Estimates for ideal, clean interfaces

fcc Pb(100) on orthorhombic ZrPtGe(001) / surrogate r²SCAN+rVV10 / work of separation 1.88 J/m²
bcc W(100) on tetragonal PdHg(110) / surrogate r²SCAN+rVV10 / work of separation 3.29 J/m²
Pmmn RuB2(001) on R-3m PtCoO2(01-12) / surrogate r²SCAN+rVV10 / work of separation 2.53 J/m²
trigonal CaMg₂Sb₂(0001) on rhombohedral Al₂O₃(011̄2) / surrogate r²SCAN+rVV10 / work of separation 0.94 J/m²
hexagonal Ti₂GaC(0001) on cubic Cu₃NbS₄(110) / surrogate r²SCAN+rVV10 (remark: this method failed a lab check: work of separation) / work of separation 2.72 J/m²
orthorhombic Ti₆Ge₅(010) on fluorite CaF₂(110) / surrogate r²SCAN+rVV10 (remark: this method failed a lab check: work of separation) / work of separation 1.19 J/m²
rhombohedral Ni₃S₂(101̄1) on hexagonal Zr(0001) / surrogate r²SCAN+rVV10 / work of separation 3.56 J/m²
Fm-3m ErAs(100) on Pm-3m LaMg(110) / surrogate r²SCAN+rVV10 / work of separation 1.51 J/m²
Pm-3m RuAl(100) on Fm-3m YSe(100) / surrogate r²SCAN+rVV10 / work of separation 2.98 J/m²
P63/mmc Nb2AlC(0001) on Pnma PtSi(101) / surrogate r²SCAN+rVV10 / work of separation 4.45 J/m²
fcc Pt(110) on monoclinic Ni₃Sn₄(201̄) / surrogate r²SCAN+rVV10 / work of separation 3.49 J/m²
tetragonal K₂PtCl₄(001) on cubic BaZrO₃(100) / surrogate r²SCAN+rVV10 / work of separation 0.63 J/m²
tetragonal MoSi₂(101) on antifluorite Li₂O(111) / surrogate r²SCAN+rVV10 (remark: this method failed a lab check: work of separation) / work of separation 0.92 J/m²
α-V₃S(101) on γ′-Cu₃Al(100) / surrogate r²SCAN+rVV10 / work of separation 2.77 J/m²
Pm-3m Sr3BiN(110) on I-42d ZnSnSb2(110) / surrogate r²SCAN+rVV10 / work of separation 0.89 J/m²
Y(0001) bonded to IrO₂(110) (rutile type) / surrogate r²SCAN+rVV10 (remark: this method has passed no lab check, and failed one on pairs that react) / work of separation 5.93 J/m²
Pd(001) bonded to TaB(111) (CrB type) / surrogate r²SCAN+rVV10 (remark: this method has passed no lab check, and failed one on pairs that react) / work of separation 4.89 J/m²
Pm-3n Cr3Si(110) on Im-3m Nb(110) / surrogate r²SCAN+rVV10 / work of separation 5.35 J/m²
Fm-3m NbN(100) on Fm-3m SrO(100) / surrogate r²SCAN+rVV10 (remark: this method failed a lab check: work of separation) / work of separation 1.16 J/m²
rhombohedral Ba₃Nb₂O₈(0001) on hexagonal Si₃N₄(101̄0) / surrogate r²SCAN+rVV10 / work of separation 1.76 J/m²
Ce(001) bonded to TiSi(110) (FeB type) / surrogate r²SCAN+rVV10 (remark: this method has passed no lab check, and failed one on pairs that react) / work of separation 2.46 J/m²
η′-Cu₆Sn₅(001) on hexagonal InN(101̄0) / surrogate r²SCAN+rVV10 (remark: this method failed a lab check: work of separation) / work of separation 2.08 J/m²
α-Pt₂Si(100) on fcc Pt(110) / surrogate r²SCAN+rVV10 / work of separation 3.55 J/m²
cubic Ir(110) on bcc V(110) / surrogate r²SCAN+rVV10 / work of separation 6.66 J/m²